Estimates for ideal, clean interfaces

## orthorhombic Ag2BaSnSe4(001) on top of rhombohedral BaTiF6(01-12)
surrogate r2SCAN+rVV10 results
ideal work of separation: 0.54 J/m²

## Pmmn Cu3Ge(001) on P63mc ZnO(11-20)
surrogate r2SCAN+rVV10 results
remark: this method failed a lab check: work of separation
ideal work of separation: 1.17 J/m²

## P-Ti3AlC(110) on top of face-centered cubic Al(100)
surrogate r2SCAN+rVV10 results
ideal work of separation: 3.9 J/m²

## tetragonal Mo2B(001) on top of CrB-type NiB(111)
surrogate r2SCAN+rVV10 results
ideal work of separation: 5.07 J/m²

## rhombohedral Ga3PO7(11-20) on top of tetragonal CaO2(001)
surrogate r2SCAN+rVV10 results
ideal work of separation: 1.49 J/m²

## Cmcm Hf3AlN(010) on Fm-3m NaI(100)
surrogate r2SCAN+rVV10 results
remark: this method failed a lab check: work of separation
ideal work of separation: 0.91 J/m²

## rhombohedral Al2O3(01-12) on top of hexagonal CuAlO2(11-20)
surrogate r2SCAN+rVV10 results
ideal work of separation: 1.34 J/m²

## tetragonal Ni3P(110) on top of cubic TiC(100)
surrogate r2SCAN+rVV10 results
ideal work of separation: 3.17 J/m²

## Fm-3m PrH2(110) on I-42d CaGeN2(001)
surrogate r2SCAN+rVV10 results
remark: this method failed a lab check: work of separation
ideal work of separation: 2.08 J/m²

## Fm-3m Ni(100) on P21/m MoTe2(001)
surrogate r2SCAN+rVV10 results
ideal work of separation: 1.67 J/m²

## hexagonal BaAgSb(10-10) on top of emplectite BiCuS2(001)
surrogate r2SCAN+rVV10 results
ideal work of separation: 0.81 J/m²

## WSi2(110) covered by Sc(0001)
surrogate r2SCAN+rVV10 results
remark: this method has passed no lab check, and failed one on pairs that react
ideal work of separation: 3.73 J/m²

## Fm-3m Pd(100) on F-43m ZnSe(100)
surrogate r2SCAN+rVV10 results
remark: this method failed a lab check: work of separation
ideal work of separation: 2.18 J/m²

## tetragonal TaAs(103) on top of rhombohedral As(0001)
surrogate r2SCAN+rVV10 results
ideal work of separation: 0.6 J/m²

## β-Ta2N(10-10) on top of trigonal SrMg2N2(0001)
surrogate r2SCAN+rVV10 results
remark: this method failed a lab check: work of separation
ideal work of separation: 2.25 J/m²

## orthorhombic SrCaSn(001) on top of orthorhombic CsPbBr3(010)
surrogate r2SCAN+rVV10 results
ideal work of separation: 1.1 J/m²